{"formula": "lanthanum vanadium selenide (La4VSe3)", "sg": "I4/mmm, #139", "xc": "ML-r2SCAN+rVV10", "700–1350 nm absorption cross section per volume of a sphere in water in the small-particle limit [μm²/μm³]": 9.8}
{"formula": "rubidium sodium plutonium selenide (Rb4NaPu3Se12)", "sg": "Im-3m, #229", "xc": "ML-r2SCAN shifted to the HSE06 gap", "estimated E_onset − Eg [eV]": 0.103}
{"formula": "iron molybdenum fluoride (FeMoF6)", "sg": "P-1, #2", "xc": "ML-r2SCAN+U", "C44 [GPa]": 44.0}
{"formula": "Sr2SmMoO6", "sg": "Pccm", "xc": "ML-r2SCAN+U", "phonon free energy at 298 K [meV atom⁻¹]": 19}
{"formula": "cadmium tetraphosphide (CdP4)", "sg": "P21/c, #14", "case": "hydrogen interstitial, at the chemical potential limit most favorable to the defect", "xc": "ML-r2SCAN with HSE06 band edges", "remark": "further charges may be stable", "defect formation energy ΔHD,q (q = -1, EF = EV) [eV]": 2.03}
{"formula": "K3MoO3F3", "sg": "R3, #146", "xc": "ML-DFT (r2SCAN)", "electronic polarisability [Å³ per formula unit]": 13.1}
{"formula": "BaCuNiSi2", "sg": "I-4m2", "xc": "ML-DFT (r2SCAN)", "reflectance at a wavelength of 650 nm [%]": 46.5}
{"formula": "Bi2Te2Pb3S7", "sg": "P-6m2, #187", "case": "for T = 300 K", "xc": "ML-r2SCAN+rVV10", "polycrystalline lattice thermal conductivity (100 nm grain size) [W m⁻¹ K⁻¹]": 0.73}
{"formula": "TaSbP2O10", "sg": "P4/n, #85", "xc": "ML-DD-r2SCANH with spin-orbit coupling", "DD-r²SCANH Eg(min. direct) − Eg(fundamental) [eV]": 0.124}
{"formula": "Y3TiCu4Si3B", "sg": "C2, #5", "xc": "ML-DFT (r2SCAN)", "reflectance at a wavelength of 633 nm [%]": 49.7}
{"formula": "yttrium nickel silicide (YNiSi)", "sg": "P1, #1", "xc": "ML-DFT (r2SCAN)", "reflectance at a wavelength of 650 nm [%]": 51.5}
{"formula": "Tl2Cr2GeSe6", "sg": "C2/m, #12", "xc": "ML-r2SCAN+rVV10", "splitting of the top two valence bands [eV]": 0.330}
{"formula": "U2PtC2", "sg": "I4/mmm", "xc": "ML-DFT (r2SCAN)", "C12 [GPa]": 120}
{"formula": "potassium magnesium cobalt hydride (KMgCoH6)", "sg": "P312, #149", "xc": "ML-r2SCAN shifted to the HSE06 gap", "direct-transition absorption onset at α = 1 × 10⁴ cm⁻¹ [eV]": 4.66}
{"formula": "strontium tin iridium oxide (SrSnIrO6)", "sg": "P-31c, #163", "xc": "ML-r2SCAN shifted to the HSE06 gap", "Δn(589 nm)": 0.88}
{"formula": "IrCu3Si4", "sg": "Pm", "xc": "ML-DFT (r2SCAN)", "interband ε2 at 2 eV": 20.2}